{"compound": "K2LiVSe4", "space_group": "Fddd", "method": "ML-r2SCAN+rVV10", "electron effective mass m* [m₀]": 2.11}
{"compound": "WSi2N4 monolayer contacted by Rh (111)", "method": "ML-r2SCAN+rVV10", "unrelaxed work of separation W_sep [J/m^2]": 0.54}
{"compound": "(111) Ni3As4Pt surface", "space_group": "Pm-3m", "method": "ML-PBEsol", "surface energy [J/m^2]": 0.71}
{"compound": "Si12H25C13N3O5", "space_group": "P-1", "method": "ML-r2SCAN+rVV10", "hole effective mass [m₀]": 7.6}
{"compound": "amorphous Fe51Co39Y10", "method": "ML-r2SCAN", "remark": "a learned potential made the glass", "energy of formation from the elements [eV atom⁻¹]": 0.05}
{"compound": "Mg6VF8", "space_group": "P2/m", "method": "ML-r2SCAN", "formation energy [eV atom⁻¹]": -3.02}
{"compound": "(001) K3FCl2 surface", "space_group": "Immm", "method": "ML-r2SCAN+rVV10", "ionisation energy [eV]": 6.23}
{"compound": "PrNiZnAl3", "space_group": "P-6m2", "method": "ML-r2SCAN", "electrical resistivity at 300 K [micro-ohm cm]": 22.7}
{"compound": "Hf2ReOs", "space_group": "Fm-3m", "system": "neutral rhenium vacancy, Re-rich limit", "method": "ML-r2SCAN", "formation enthalpy [eV]": 1.87}
{"compound": "LaYHf2O7", "space_group": "P2", "method": "ML-r2SCAN+rVV10", "shear modulus [GPa]": 82}
{"compound": "tetragonal SnO2 (101)/palmierite-type Ba3V2O8 (0001) heterojunction, lattice match 2", "method": "ML-r2SCAN+rVV10 with HSE06 band edges", "ΔE_v (SnO2 relative to Ba3V2O8) [eV]": -2.09}
{"compound": "(10-2) RbLi2(OH)3 surface", "space_group": "P21/m", "method": "ML-r2SCAN+rVV10", "surface energy [J/m^2]": 0.37}
{"compound": "Mg3Sn5", "space_group": "Cmmm", "method": "ML-r2SCAN", "formation energy [eV atom⁻¹]": 0.01}
{"compound": "Cs2AlZnF11", "space_group": "P3221", "method": "ML-r2SCAN", "shear modulus [GPa]": 7.5}
{"compound": "Ti3Nb3Sn2", "space_group": "Pmm2", "method": "ML-r2SCAN", "formation energy [eV atom⁻¹]": -0.26}
{"compound": "Ca3Cr on top of a-Al2O3", "method": "ML-r2SCAN", "remark": "a learned potential made the glass; this method failed a lab check", "eWF [eV]": 3.32}